Estimated by a model fitted to DFT

According to ML-estimated r2SCAN+rVV10, cubic LaS(100) with a L12 PaIr₃(110) overlayer has an interfacial work of separation of 2.57 J m⁻².
At the ML-estimated r2SCAN+rVV10 level, rhombohedral RbHoSe₂(0001) with a hexagonal LaGa₂(0001) overlayer (remark: this method failed a lab check: work of separation) shows an interfacial work of separation of 0.65 J m⁻².
At the ML-estimated r2SCAN+rVV10 level, Pm-3n V3Ge(110) on Pnma Ca3SiO(100) (remark: this method failed a lab check: work of separation) shows an interfacial work of separation of 2.12 J m⁻².
According to ML-estimated r2SCAN+rVV10, β-Mg₂Si(110) with a monoclinic BaBiO₃(10-1) overlayer has an interfacial work of separation of 3.03 J m⁻².
According to ML-estimated r2SCAN+rVV10, rhombohedral Ti₅Al₂C₃(0001) with a hexagonal Mg(10-11) overlayer has an interfacial work of separation of 2.61 J m⁻².
At the ML-estimated r2SCAN+rVV10 level, the CoAl(110)–SiO₂(101) (α-cristobalite type) interface (remark: this method failed a lab check: a work of adhesion's change between two substrates) shows an interfacial work of separation of 0.33 J m⁻².
According to ML-estimated r2SCAN+rVV10, hexagonal BN(0001) with a rhombohedral AlF₃(10-14) overlayer has an interfacial work of separation of 0.23 J m⁻².
According to ML-estimated r2SCAN+rVV10, cubic RbBr(110) with a cubic ZnSe(110) overlayer has an interfacial work of separation of 0.27 J m⁻².
According to ML-estimated r2SCAN+rVV10, cubic RbH(100) with a D8m W₅Si₃(100) overlayer (remark: this method failed a lab check: work of separation) has an interfacial work of separation of 1.38 J m⁻².
At the ML-estimated r2SCAN+rVV10 level, cubic SnF₃(100) with a hexagonal MoP(10-10) overlayer (remark: this method failed a lab check: work of separation) shows an interfacial work of separation of 0.48 J m⁻².
According to ML-estimated r2SCAN+rVV10, β-Co(111) with a B2 NdHg(111) overlayer has an interfacial work of separation of 2.79 J m⁻².
At the ML-estimated r2SCAN+rVV10 level, Re(0001) on ZnTiO3(10−14) (ilmenite structure) (remark: this method failed a lab check: a work of adhesion's change between two substrates) shows an interfacial work of separation of 1.75 J m⁻².
According to ML-estimated r2SCAN+rVV10, rhombohedral PtTe(0001) with a pyrite-type PdAs₂(110) overlayer has an interfacial work of separation of 0.67 J m⁻².
According to ML-estimated r2SCAN+rVV10, rhombohedral As(0001) with a cubic LaRh₂(100) overlayer has an interfacial work of separation of 1.82 J m⁻².
At the ML-estimated r2SCAN+rVV10 level, Fm-3m Pb(110) on P3221 SiO2(10-10) (remark: this method failed a lab check: work of separation) shows an interfacial work of separation of 1.63 J m⁻².
At the ML-estimated r2SCAN+rVV10 level, cubic SrHg(110) with a hexagonal MoN(11-20) overlayer shows an interfacial work of separation of 2.04 J m⁻².
According to ML-estimated r2SCAN+rVV10, P63/mmc Tl(0001) on Fm-3m Na2S(111) (remark: this method failed a lab check: work of separation) has an interfacial work of separation of 0.36 J m⁻².
According to ML-estimated r2SCAN+rVV10, Pnma GeS(100) on P63mc CdSe(10-10) has an interfacial work of separation of 0.42 J m⁻².
At the ML-estimated r2SCAN+rVV10 level, face-centered cubic Pd(110) with a TiAl3-type NbGa₃(001) overlayer shows an interfacial work of separation of 4.12 J m⁻².
According to ML-estimated r2SCAN+rVV10, P6/mmm NbB2(0001) on Pm-3m TmMg(100) has an interfacial work of separation of 4.22 J m⁻².
At the ML-estimated r2SCAN+rVV10 level, tetragonal MnAl(001) with a hexagonal Be(0001) overlayer shows an interfacial work of separation of 3.73 J m⁻².
At the ML-estimated r2SCAN+rVV10 level, cubic SrPd₂(110) with an α-Ta(100) overlayer shows an interfacial work of separation of 3.56 J m⁻².
At the ML-estimated r2SCAN+rVV10 level, hexagonal Pd₂Ge(10-10) with a tetragonal CuAl₂(101) overlayer shows an interfacial work of separation of 3.01 J m⁻².
According to ML-estimated r2SCAN+rVV10, P63/mmc Ru(10-10) on Cmcm YGe(111) has an interfacial work of separation of 3.64 J m⁻².